Estimates, from a fitted model

# ML-estimated band gap [eV]
Ba3As0.96P0.04Br3 | 2.10
CsPbBr1.74Cl1.26 | 2.56
Fe(NBSe)2 | 1.93
CdGeAsP | 1.24
NaLaGa4S8 | 3.22
hexagonal Al0.97Ga0.03N (space group P63mc, #186) | 6.01
Ir0.5452In0.0348Rh0.36Se2 | 0.66
Sr8.007Ge2.043Bi7.929Sb0.02S24 | 1.39
orthorhombic CsInHg0.97Zn0.03Se3 (space group Cmcm, #63) | 2.14
CdIn4SeSb4 | 0.33
AgSrF6 | 2.58
Sr2Ni0.3Zn0.7TeO6 | 3.97
KBa2Nb3O10 | 3.28
RbPrTe3O8 | 3.44
cubic CdCr1.25Co0.75O4 (space group Fd-3m, #227) | 2.03
Sr2Pr2Er4O11 | 5.10